Estimates from a network trained on simulations for real and hypothetical materials (not simulated directly).

Li$_{2}$ScMnSe$_{4}$ in P2/m
functional: ML-r²SCAN
states at Fermi level: 0.231 per eV per atom

BaAgSi$_{2}$ in Cmcm
functional: ML-r²SCAN
states at Fermi level: 0.329 per eV per atom